ML estimates for known or invented materials (not first-principles results)

Calculations on crystalline PdRe on amorphous Al2O3 with ML-r2SCAN meta-GGA (remark: a learned potential made the glass) yield an ideal work of separation with unrelaxed surfaces of 1.69 J/m^2.

Calculations on the Au3Be/amorphous ZrO2 interface with ML-r2SCAN meta-GGA (remark: a learned potential made the glass) yield an ideal work of separation with unrelaxed surfaces of 1.81 J/m^2.

With ML-r2SCAN meta-GGA, we obtain for the largely disordered CaSr/amorphous Al2O3 interface, with 2 O/nm² at the interface (remark: a learned potential made the glass) an ideal work of separation with unrelaxed surfaces of 2.98 J/m^2.

With ML-r2SCAN meta-GGA, we obtain for the crystalline ScWC2/amorphous HfO2 interface (remark: a learned potential made the glass) an ideal work of separation with unrelaxed surfaces of 2.18 J/m^2.

With ML-r2SCAN meta-GGA, we obtain for the AlW/amorphous HfO2 interface (remark: a learned potential made the glass) an ideal work of separation with unrelaxed surfaces of 2.19 J/m^2.

Calculations on the largely disordered HfCa/amorphous ZrO2 interface, with 2 O/nm² at the interface with ML-r2SCAN meta-GGA (remark: a learned potential made the glass) yield an ideal work of separation with unrelaxed surfaces of 4.54 J/m^2.

With ML-r2SCAN meta-GGA, we obtain for largely disordered Al3Pt on amorphous ZrO2 (remark: a learned potential made the glass) an ideal work of separation with unrelaxed surfaces of 2.54 J/m^2.

Calculations on the YTi/amorphous SiO2 interface with ML-r2SCAN meta-GGA (remark: a learned potential made the glass) yield an ideal work of separation with unrelaxed surfaces of 3.16 J/m^2.